an ML model of a dielectric-dependent hybrid with spin–orbit coupling predicts that the interface of β-Al$_{1.25}$In$_{0.25}$Ga$_{0.5}$O$_{3}$ with β-(Al$_{x}$Ga$_{1-x}$)$_{2}$O$_{3}$ (x = 0.75) (substrate: β-In$_{0.5}$Ga$_{1.5}$O$_{3}$(−201)) (remark: this method failed a lab check) has a CBM of β-Al$_{1.5}$Ga$_{0.5}$O$_{3}$ relative to β-Al$_{1.25}$In$_{0.25}$Ga$_{0.5}$O$_{3}$ of 0.4 eV.
ML-HSE06 gives C$_{13}$H$_{11}$Cl$_{3}$O$_{3}$S (C2) an estimated energy gap of 4.6 eV.
ML-r2SCAN gives Hf$_{3}$Ga$_{2}$Al$_{4}$ (C2/m) an estimated energy gap of 0.0 eV.
ML-r2SCAN gives Ca$_{2}$Nd$_{2}$ZnIn$_{2}$Co$_{2}$N$_{3}$ (I4$_{1}$/amd) a compression modulus of 91 GPa.
an ML model of a dielectric-dependent hybrid with spin–orbit coupling predicts that Sr0.5Pb0.5ZrO3/Ba0.5Pb0.5ZrO3 on Ba0.5Pb0.5Ti0.25Ge0.75O3(001) (remark: this method failed a lab check) has a CBM of Ba$_{0.5}$Pb$_{0.5}$ZrO$_{3}$ relative to Sr$_{0.5}$Pb$_{0.5}$ZrO$_{3}$ of -0.4 eV.
ML-r2SCAN gives the (010) facet of Ti$_{2}$GaSi (Amm2) a surface energy of 1.9 J m-2.
ML-r2SCAN predicts that KBaAlH$_{6}$ (F-43m) has an electron band mass of 0.5 mₑ.
ML-r2SCAN gives the (110) facet of Y$_{3}$Si$_{6}$N$_{11}$ (P4bm) (from the bulk band edges) an IP of 4.0 eV.
ML-r2SCAN+rVV10 predicts that Al$_{2}$O$_{3}$-In$_{2}$O$_{3}$-WO$_{3}$ glass (molar ratio 45.6:29.8:24.6) (remark: a learned potential made the glass) has an energy of formation ΔE$_{f}$ of -2.6 eV atom⁻¹.
ML-r2SCAN+U gives Ca$_{4}$MnZn$_{2}$B$_{4}$O$_{14}$ (P-1) an effective hole mass of 7 mₑ.
ML-r2SCAN predicts that the (100) facet of TiTa$_{6}$Mo$_{2}$ (C2/m) has a WF of 3.9 eV.
an ML model of a dielectric-dependent hybrid with spin–orbit coupling gives the interface of K$_{x}$Na$_{1-x}$TaO$_{3}$ (x = 0.5) with sodium tantalate (substrate: SrTiO$_{3}$(001)) (remark: this method failed a lab check) a VBM of K$_{0.5}$Na$_{0.5}$TaO$_{3}$ relative to NaTaO$_{3}$ of 0.1 eV.
ML-r2SCAN+rVV10 predicts that Zn(HSeO$_{3}$)$_{2}$·2H$_{2}$O (P2$_{1}$/c) has an effective hole mass of 6 mₑ.
ML-DD-r2SCANH with spin-orbit coupling predicts that CsRbNb2Se2S2 (P-1) has an estimated energy gap of 1.2 eV.
ML-r2SCAN+U+rVV10 predicts that the (101) facet of CdGeO$_{3}$ (Pmmn) has an IP of 7.1 eV.
ML-r2SCAN and r2SCAN+rVV10 gives Ca$_{2}$CdSb$_{2}$ (Cmc2$_{1}$) a high-frequency relative permittivity of 11.
ML-r2SCAN gives the (001) surface of ScRhIrZn (Pmmm) a WF of 4.2 eV.
ML-DD-RSH-CAM predicts that an O antisite on the Ga site (O$_{\mathrm{Ga}}$) in Ga$_{2}$O$_{3}$ (Cc) (remark: further charges may be stable) has a transition level ε(0/-1) measured from the VBM of 3.9 eV.
ML-r2SCAN gives NaAgFe2S4 (R-3) a modulus of rigidity of 11 GPa.
ML-r2SCAN gives the Cu$_{3}$Sn–a-HfO$_{2}$ interface (remark: a learned potential made the glass) an unrelaxed work of separation of 0.5 J m-2.
ML-r2SCAN+rVV10 with HSE06 band edges predicts that holmium nitride (100) covered by titanium nitride (100) (remark: this method failed a lab check; 4f levels left out) has a Schottky barrier height for electrons of -0.3 eV.
ML-r2SCAN predicts that calcium in cobalt at 500 K has a grain boundary segregation free energy of -1.5 eV.
ML-r2SCAN gives amorphous Ta77Zr23 oxide (remark: a learned potential made the glass) a static relative permittivity of 20.
ML-r2SCAN predicts that Cs$_{2}$RuBr$_{2}$F$_{4}$ (P-1) has an electron band mass of 37 mₑ.
ML-r2SCAN+rVV10 gives NaMoSbO$_{5}$ (P2$_{1}$/c) a modulus of rigidity of 19 GPa.
ML-PBEsol predicts that Zn$_{2}$Nb$_{3}$O$_{5}$N$_{3}$ (C2/c) has a heat of formation of -1.7 eV atom⁻¹.
ML-r2SCAN+rVV10 gives Cu$_{2}$HgSiS$_{4}$ (110) on top of rubidium iodate (11-20) (remark: this method failed a lab check) a work of separation (WoS) of 0.4 J m-2.
ML-r2SCAN+rVV10 gives Si$_{0.57}$Ta$_{0.43}$O$_{0.23}$N$_{1.32}$ glass (remark: a learned potential made the glass) a density of 6.2 g/cm3.
ML-HSE06 with spin–orbit coupling gives the interface of InAs$_{1-x}$P$_{x}$ (x = 0.75) with In$_{x}$Al$_{1-x}$As (x = 0.125) (substrate: In$_{0.25}$Ga$_{0.75}$As(001)) (remark: this method failed a lab check) a VBM of InAs$_{0.25}$P$_{0.75}$ relative to In$_{0.125}$Al$_{0.875}$As of 0.2 eV.
ML-r2SCAN+rVV10 predicts that C$_{9}$H$_{15}$WO$_{7}$ (P2$_{1}$) has a heat of formation of -0.6 eV atom⁻¹.
ML-r2SCAN predicts that orthorhombic Ho<sub>2</sub>NaO<sub>4</sub>Tl(111) surface (Cmm2) has a surface energy of 0.8 J m-2.
ML-r2SCAN with hybrid band edges gives a-Si$_{0.7}$Y$_{0.3}$O$_{1.59}$N$_{0.18}$ deposited on SiGe (remark: a learned potential made the glass; this method failed a lab check) a CBM of Si$_{0.7}$Y$_{0.3}$O$_{1.59}$N$_{0.18}$ relative to SiGe of 2.8 eV.